Values estimated by a neural network (not first-principles results).

Within ML-r2SCAN+rVV10, a hafnium(0001) coating on wurtzite-structured gallium nitride (101̄0) (remark: this method failed a lab check) is found to have a reversible work per unit area to separate the interface into two free surfaces of 3.54 J m-2.
Within ML-r2SCAN+rVV10, a cobalt(0001) coating on Al-terminated 312 MAX-structured titanium aluminum carbide 312 (0001) (remark: this method failed a lab check) is found to have a reversible work per unit area to separate the interface into two free surfaces of 3.85 J m-2.
a rhodium(111) coating on Co2Si-structured dinickel silicide (210) was studied in ML-r2SCAN+rVV10 (remark: this method failed a lab check), where its reversible work per unit area to separate the interface into two free surfaces equals 4.50 J m-2.
a cobalt(0001) coating on ζ-Fe2N-structured divanadium carbide (111) was studied in ML-r2SCAN+rVV10 (remark: this method failed a lab check), where its reversible work per unit area to separate the interface into two free surfaces equals 3.85 J m-2.
a rhodium(001) coating on rock salt-structured potassium chloride (001) was studied in ML-r2SCAN+rVV10 (remark: this method failed a lab check), where its reversible work per unit area to separate the interface into two free surfaces equals 0.57 J m-2.
a tungsten(110) coating on ruthenium diboride-structured osmium diboride (110) was studied in ML-r2SCAN+rVV10 (remark: this method failed a lab check), where its reversible work per unit area to separate the interface into two free surfaces equals 5.16 J m-2.
a nickel monoaluminide (110) coating on TiO2-terminated cubic perovskite-structured strontium titanate (001) was studied in ML-r2SCAN+rVV10 (remark: this method failed a lab check), where its reversible work per unit area to separate the interface into two free surfaces equals 1.30 J m-2.
Fe(110) on YB-ended YB2(11−21) (aluminium diboride structure) was studied in ML-r2SCAN+rVV10 (remark: this method failed a lab check), where its reversible work per unit area to separate the interface into two free surfaces equals 3.59 J m-2.